Machine-learning estimates, not calculations

Crystal	Theory	Remark	Result
P63/mmc Os(0001) on I4/mmm Pt2Si(101)	estimated r2SCAN+rVV10	-	work of interfacial separation 3.5 J/m²
P21/m TaS3(10-1) on P63/mmc Zn(0001)	estimated r2SCAN+rVV10	-	work of interfacial separation 0.4 J/m²
Mo(110) on Sr2TiO4(001) (K2NiF4 structure)	estimated r2SCAN+rVV10	this method failed a lab check: a work of adhesion's change between two substrates	work of separation (WoS) 1.3 J/m²
film of SrMg(110) (Pm-3m) on MnTe(0001) (P63/mmc)	estimated r2SCAN+rVV10	this method failed a lab check: work of separation	work of interfacial separation 1.1 J/m²
film of Mo3Ga(110) (Pm-3n) on Co2MnSi(110) (Fm-3m)	estimated r2SCAN+rVV10	-	work of interfacial separation 4.4 J/m²
film of VNi3(001) (I4/mmm) on Co2B(101) (I4/mcm)	estimated r2SCAN+rVV10	-	work of interfacial separation 5.7 J/m²
Fd-3m PrPt2(100) on Im-3m W(111)	estimated r2SCAN+rVV10	-	work of interfacial separation 4.2 J/m²
film of Mg(10-10) (P63/mmc) on PdCoO2(0001) (R-3m)	estimated r2SCAN+rVV10	-	work of interfacial separation 4.6 J/m²